Q: What does ML-HSE06 give for FeV(BO3)2 in R-3?
A: The predicted energy band gap is 2.37 eV.

Q: What does ML-HSE06 give for La2Ti4O11 in P63?
A: The predicted energy band gap is 4.30 eV.

Q: What does ML-HSEsol give for ZrIr2Pt in P4/mmm?
A: The predicted energy band gap is 0.00 eV.

Task: estimate the ML-HSE06 result for Tl2WSe4 in Pnma.
Answer: predicted energy band gap 1.99 eV